About these data: all values are estimated by a machine-learned model of the named method and are neither calculated nor measured. Some random noise has been added.

The surrogate HSE06 number for the binding energy (neutral pair relative to its separate neutral parts, positive if bound) of the Na_Si substitutional defect in the first coordination shell of a monovacancy in Si is about 3.00 eV.
The surrogate r2SCAN functional places the relaxed separation energy per unit area for the Li(110)/Nb-ended aluminium diboride-type NbB2(0001) junction incorporating O at a coverage of 0.20 ML (remark: not checked against measurements) at 2.3 J/m².
The neutral binding energy (referenced to the two isolated neutral defects, positive if pairing is favoured) that surrogate HSE06 assigns to a pair of adjacent defects in bixbyite Sc2O3 comprising Bi substituting for Sc and the Ta_Sc substitutional defect is 1.1 eV.
Within the surrogate r2SCAN+rVV10 approximation, the relaxed work of adhesion for Zr-ended SrZrO3(101) (orthorhombic perovskite structure) covered first with 6.0 H atoms per square nanometre and then with Cr(110) (remark: this method failed a lab check: a work of adhesion's change between two substrates) takes the value 1.34 J/m2.
For a system consisting of Pt at a site normally held by Cu directly beside the P-on-Cu substitution in cuprite Cu2O, the surrogate HSE06 neutral-state binding energy is about 1.12 eV.
At the surrogate r2SCAN level, the relaxed work of separation (cost per unit area of detaching the film, with the impurity on the more favourable face) for an interface holding B at 12.4 atoms per nm² between W(110) and X1 oxyorthosilicate-type La2SiO5(-101) (remark: not checked against measurements) is 1.46 J/m².
The defect-pair binding energy (all species neutral, positive for attraction) for the 1NN complex of H substituting for Se with a single Ag adatom in monolayer WSe2, according to surrogate HSE06, is 2.43 eV.
The surrogate HSE06 value of the neutral binding energy (referenced to the two isolated neutral defects, positive if pairing is favoured) for a single Fe atom replacing Si as a nearest neighbour of one Mn atom in place of a host Si atom in silicon is 1.53 eV.
The table lists the surrogate HSE06 binding energy (cost of moving the two defects far apart, all species neutral) for As occupying one O site next to Li substituting for Be in wurtzite BeO as 1.8 eV.
Checked the surrogate r2SCAN dopant segregation energy (positive if the dopant prefers the semiconductor interior to every interface site) for a substitutional N atom sitting between the Au5Sn film and the SiGe(110) surface (remark: an idealized interface) and got about -1.5 eV.
For Cu(111) bonded to TeO2(101) (paratellurite structure) with F at 3.5 atoms per nm² in between (remark: not checked against measurements), the relaxed work of adhesion expected from surrogate r2SCAN is 0.3 J/m2.
Next is a pair of adjacent defects in ZnSe (F-43m) comprising a single B atom replacing Zn and a single Ag interstitial, where surrogate HSE06 puts the defect-pair binding energy (all species neutral, positive for attraction) at about 0.2 eV.
We report the surrogate r2SCAN solute segregation energy (energy with the dopant at its preferred interface site less that with it in the semiconductor) for a substitutional P atom where Y3Si5 meets Ge(110) (remark: an idealized interface) as -1.5 eV.
When rock salt-type TiC(001) coated with Tl(0001), with 13.4 atoms of C per square nanometre at the boundary (remark: not checked against measurements) is treated with surrogate r2SCAN, the relaxed adhesion energy (work per area to split the interface, minimized over which surface keeps the impurity) is 1.2 J/m².
If you need the relaxed work of separation (impurity left on the energetically preferred surface) for In(101) bonded to Ta-ended aluminium diboride-type TaB2(0001) with an amount of O equivalent to 0.38 ML in between (remark: not checked against measurements), surrogate r2SCAN gives about 1.5 J/m2.
The work of separation (relaxed separated slabs minus the joined interface, per unit area, with the impurity on its preferred side) obtained with surrogate r2SCAN+rVV10 for an interface holding H at a coverage of 1/3 ML between TiAl(101) and rutile-type IrO2(100) (remark: this method has passed no lab check, and failed one on pairs that react) is about 5.13 J/m².
